Neural-network predictions for real and hypothetical materials (not simulated directly):

- ThNi2Ge2 (I4/mmm, No. 139): ML-DFT-r2SCAN Debye temperature of the mean phonon frequency 285 K
- Be15VO16 (Cm): ML-DFT-r2SCAN largest atomic moment 2.15 μB
- ZrSc3AgPd16Rh3 (F-43m, No. 216): ML-DFT-r2SCAN rms Fermi velocity 2.71 ×10⁵ m/s
- InSnNbO6 (P42nm, No. 102): ML-DFT-r2SCAN cohesive energy 5.52 eV/atom
- CdMn3Te4 (R3): ML-r²SCAN+rVV10 vibrational free energy (600 K) -223 meV/atom
- CaMnF4 (Cmmm, No. 65): ML-r²SCAN+U Young's modulus 75 GPa
- Y5Ge2Sb (I4/mcm): ML-DFT-r2SCAN transverse sound speed 2.57 km/s
- Ca4Y2Mg6Zn3Ni6 (Amm2, No. 38): ML-DFT-r2SCAN Poisson ratio 0.309
- Sr3CeTh2P6 (C2/m, No. 12): ML-r²SCAN+rVV10 shifted to the HSE06 gap birefringence at long wavelengths 0.28
- RaRh2Se4 (R-3m, No. 166), 300 K: ML-r²SCAN+rVV10 four phonon percent of heat carrying phonons scattering 8.9
- CoAl2Se4 (P-42m): ML-r²SCAN+rVV10 and r²SCAN largest harvesting figure 0.09 GPa
- C7H6ClFN2S (P-1, No. 2), 300 K: ML-r²SCAN+rVV10 frequency below which heat is carried (90%) 157 cm-1
- LaMgPd3 (I-4m2, No. 119): ML-DFT-r2SCAN states at the Fermi level 0.374 per eV per atom
- C13H14N2O2 (P-1, No. 2): ML-r²SCAN+rVV10 elastic constant (C11) 21 GPa
- MnCd2Se4 (R-3m): ML-r²SCAN+rVV10 largest atomic moment 3.65 μB
- La3MgCo (C2/m): ML-DFT-r2SCAN lowest plasma frequency 2.01 eV
- Sr2BeReS6 (Cc, No. 9): ML-DFT-r2SCAN Curie Weiss temperature 2 K
- Rb2Pu4KrF16 (Pm), at 300 K: ML-DFT-r2SCAN median free path (heat carriers) 10.9 nm
- Zn3CdS4 (Pmn21), Cd vacancy, in the growth that favours it most: ML-r²SCAN+rVV10 with HSE06 band edges (remark: further charges may be stable) formation energy with Fermi level at valence band top (charge +2) 1.41 eV
- NiSi(111) (MnP type) with a CuPd(110) overlayer: ML-r²SCAN+rVV10 (remark: this method failed a lab check) contact angle 40 degrees
- K2Pb3F8 (110) surface (C2/m, No. 12), from the bulk band edges: ML-DFT-r2SCAN electron affinity 1.58 eV
- CrMnB4 (Pmma): ML-DFT-r2SCAN lead of parallel spins over the best other order -29 meV per magnetic atom
- amorphous Ga0.74Zn0.13Ti0.13O1.5: ML-r²SCAN+rVV10 (remark: a learned potential made the glass) mean bond length 1.904 Å
- Ce10B2C3 (P4/mmm, No. 123): ML-r²SCAN+rVV10 elastic constant (C44) 27.5 GPa